# Estimates from a network trained on simulations for materials that may not exist

1. Rh-Cu-Au compound RhCuAu2 [Cmme], (110) face: ML-r²SCAN+rVV10 specific surface energy 1.70 J/m^2
2. Ba6Al2Te9 (barium aluminum telluride) [I4/m], neutral vacancy on the Te sublattice (V_Te), Te-rich: ML-r²SCAN+rVV10 ΔEf 3.09 eV
3. Co4CsGe3Lu6Si8 [Pc]: ML-r2SCAN (remark: without LO-TO splitting) highest Γ-point phonon frequency 417 cm^-1
4. Ca-Y-Al compound Ca2YAl [P4mm]: ML-r2SCAN bare plasma frequency ωpl 2.53 eV
5. Ca3ScAlSiS8 [Pc], neutral Si vacancy, Si-rich: ML-r²SCAN+rVV10 ΔEf 4.53 eV
6. CoAl on 3C-SiC(100): ML-r²SCAN with HSE06 band edges (remark: this method failed a lab check) Schottky barrier to the conduction band 0.46 eV
7. GeMnO5Sn [Pnma]: ML-r²SCAN+U formation energy from the elements -1.91 eV/atom
8. amorphous P22S78 (at.%): ML-r²SCAN+D3 (remark: a learned potential made the glass) form. energy -0.17 eV/atom